Be3Al2Sn3As8 (I-43m) by ML-r2SCAN+rVV10 -> density 4.79 g/cm^3